{"formula": "Ga2Zn5Si2 (100) surface", "sg": "Cmce", "xc": "ML-DFT (r2SCAN)", "workfunction [eV]": 4.40}